lutetium sesquicarbide (Lu2C3) (#220) by ML-r²SCAN => ε″ (interband, 0.75 eV) 45.9
Pt2Ca2La (#127) by ML-r²SCAN => ε″ (interband, 0.75 eV) 33.6
Rh5Zr2Ge (#55) by ML-r²SCAN => ε″ (interband, 0.75 eV) 28.8
Sn16HfSc2 (#160) by ML-r²SCAN => ε″ (interband, 0.75 eV) 97
Pd12Ni3Ga19Y3 (#143) by ML-r²SCAN => ε″ (interband, 0.75 eV) 55
Ru2K5Te2 (#64) by ML-r²SCAN+rVV10 => ε″ (interband, 0.75 eV) 1.80
Co2WGa (P4/mmm) by ML-r²SCAN => ε″ (interband, 0.75 eV) 35.5
La4P2O (#166) by ML-r²SCAN => ε″ (interband, 0.75 eV) 26.5
Au4CuMg2La (#166) by ML-r²SCAN => ε″ (interband, 0.75 eV) 55
Zn12Na (#139) by ML-r²SCAN => ε″ (interband, 0.75 eV) 85
Al2CuSr5 (#55) by ML-r²SCAN => ε″ (interband, 0.75 eV) 39.3
TaSbN (#156) by ML-r²SCAN => ε″ (interband, 0.75 eV) 23.7
Pd5Ni15In8Al8 (#160) by ML-r²SCAN => ε″ (interband, 0.75 eV) 33.9
Au3Ni6Cu2Zn6Ca3 (#160) by ML-r²SCAN => ε″ (interband, 0.75 eV) 50.5
Ca2Ag4Si3P (P4mm) by ML-r²SCAN => ε″ (interband, 0.75 eV) 18.1
Sn4Rh2Pr (#62) by ML-r²SCAN => ε″ (interband, 0.75 eV) 34.5